At the ML-r2SCAN level, a-Ta2O5-SnO2-Al2O3-Nb2O5 (39.2 mol% Ta2O5, 9.2 mol% Al2O3 and 5.4 mol% Nb2O5, balance SnO2) (remark: a learned potential made the glass) shows a static dielectric constant of 15.6.

At the ML-r2SCAN level, a-Ag45Ge7Te48 (remark: a learned potential made the glass) shows a static dielectric constant of 25.3.

According to ML-r2SCAN, a-Si0.76P0.13Nb0.11O2.12 (remark: a learned potential made the glass) has a static dielectric constant of 4.68.

At the ML-r2SCAN level, amorphous Pb16S84 (remark: a learned potential made the glass) shows a static dielectric constant of 11.0.

According to ML-r2SCAN, a-Al72N28 (ρ = 2.583 g/cm³) (remark: a learned potential made the glass) has a static dielectric constant of 13.9.

According to ML-r2SCAN, a-HfO2-Nb2O5-TiO2 (16.3 mol% Nb2O5 and 14 mol% TiO2, balance HfO2) (remark: a learned potential made the glass) has a static dielectric constant of 20.9.

According to ML-r2SCAN, a-Hf0.7Zr0.21Ti0.09O2 (remark: a learned potential made the glass) has a static dielectric constant of 20.8.

At the ML-r2SCAN level, a-TiO2-SrO-SiO2-HfO2 (33 mol% SrO, 16 mol% SiO2 and 13 mol% HfO2, balance TiO2) (remark: a learned potential made the glass) shows a static dielectric constant of 14.9.

According to ML-r2SCAN, amorphous Ti42La28Ba23Zr7 oxide (remark: a learned potential made the glass) has a static dielectric constant of 19.8.

At the ML-r2SCAN level, a-Ba26Ge9Se65 (remark: a learned potential made the glass) shows a static dielectric constant of 14.3.

According to ML-r2SCAN, amorphous Al61B30Ge9 oxide (remark: a learned potential made the glass) has a static dielectric constant of 7.06.

According to ML-r2SCAN, a-In2O3-Ga2O3-Al2O3-ZnO (23.6 mol% Ga2O3, 18.2 mol% ZnO and 17.3 mol% Al2O3, balance In2O3) (remark: a learned potential made the glass) has a static dielectric constant of 13.2.

According to ML-r2SCAN, a-W0.47Al0.45Zr0.08OxNy (N/(N+O) = 0.5) (remark: a learned potential made the glass) has a static dielectric constant of 15.2.

According to ML-r2SCAN, a-SnO2-In2O3-SiO2 (21.2 mol% SiO2 and 17.6 mol% In2O3, balance SnO2) (remark: a learned potential made the glass) has a static dielectric constant of 13.1.

At the ML-r2SCAN level, amorphous Nb56Ge32Ti12 oxide (remark: a learned potential made the glass) shows a static dielectric constant of 15.3.

According to ML-r2SCAN, a-Li2O-Ta2O5-ZrO2-GeO2 (23.4 mol% ZrO2, 21.1 mol% Ta2O5 and 20.3 mol% GeO2, balance Li2O) (remark: a learned potential made the glass) has a static dielectric constant of 14.8.

According to ML-r2SCAN, amorphous In55Ca20Y13Sn12 oxide (remark: a learned potential made the glass) has a static dielectric constant of 15.6.

At the ML-r2SCAN level, amorphous Si85Y9Al6 oxynitride with 43% N (remark: a learned potential made the glass) shows a static dielectric constant of 7.38.

At the ML-r2SCAN level, amorphous In36Ga30Te24As10 oxide (remark: a learned potential made the glass) shows a static dielectric constant of 14.0.

At the ML-r2SCAN level, amorphous Zn70Hf22Al8 oxide (remark: a learned potential made the glass) shows a static dielectric constant of 14.3.

At the ML-r2SCAN level, amorphous Al51Ni23Si19Zr7 oxide (remark: a learned potential made the glass) shows a static dielectric constant of 8.9.

At the ML-r2SCAN level, a-P16Te84 (remark: a learned potential made the glass) shows a static dielectric constant of 36.9.

According to ML-r2SCAN, amorphous Ta60Hf23La9Nb8 oxide (remark: a learned potential made the glass) has a static dielectric constant of 19.1.

At the ML-r2SCAN level, a-As5Se30Te65 (remark: a learned potential made the glass) shows a static dielectric constant of 29.1.

At the ML-r2SCAN level, a-As43Ga2S55 (remark: a learned potential made the glass) shows a static dielectric constant of 9.7.

At the ML-r2SCAN level, a-Al0.63La0.37O1.5 (remark: a learned potential made the glass) shows a static dielectric constant of 14.8.

According to ML-r2SCAN, a-TiO2-La2O3-GeO2 (24 mol% GeO2 and 14.3 mol% La2O3, balance TiO2) (remark: a learned potential made the glass) has a static dielectric constant of 21.3.

At the ML-r2SCAN level, a-H0.41N0.35B0.17C0.07 (ρ = 2.335 g/cm³) (remark: a learned potential made the glass) shows a static dielectric constant of 5.86.

According to ML-r2SCAN, a-As23Ga27Ge26Se24 (remark: a learned potential made the glass) has a static dielectric constant of 17.5.

According to ML-r2SCAN, a-ZrO2-Ta2O5-Al2O3-Lu2O3 (18 mol% Al2O3, 17.3 mol% Ta2O5 and 8.6 mol% Lu2O3, balance ZrO2) (remark: a learned potential made the glass) has a static dielectric constant of 17.6.

At the ML-r2SCAN level, amorphous La2O3/Nb2O5-doped TiO2 (14.2 mol% La2O3 and 4.1 mol% Nb2O5) (remark: a learned potential made the glass) shows a static dielectric constant of 28.7.

At the ML-r2SCAN level, amorphous Hf61Si31Zr8 oxide (remark: a learned potential made the glass) shows a static dielectric constant of 13.1.